Machine-learning estimates, not calculations

## 2H-MoS$_{2}$ (#194), vanadium interstitial defect complexed with a Be interstitial defect
estimated HSE06 results
remark: shallow levels aren't counted
transition level above valence band (+2/+1): 0.59 eV

## alpha-GaN, F$_{N}$-C$_{N}$ complex
ML-HSE06 results
remark: shallow levels aren't counted
transition level above valence band (+1/-1): 3.03 eV

## wurtzite AlN (P63mc), Ca on Al's site next to La on Al's site
ML-predicted HSE06 results
remark: shallow levels aren't counted
transition level above valence band (+1/0): 0.61 eV

## InGaZnO$_{4}$ (#10), Y$_{Ga}$-Cd$_{In}$ complex, chemically ordered alloy
surrogate HSE06 results
remark: shallow levels aren't counted
transition level above valence band (+1/0): 0.16 eV